ML-r2SCAN+rVV10 gives As2GaInLiSi4 (#156) an estimated E_gap of 0.10 eV.
ML-r2SCAN gives the (100) surface of strontium gallium aluminum oxide (Sr2GaAlO5) (#14) (from the bulk band edges) an E_vac − E_VBM of 6.12 eV.